U2BiSe5 (P21/c, no. 14) has an ML-estimated atomic volume that is 26.0 Å³.

SeThW has an ML-estimated atomic volume that is 22.1 Å³.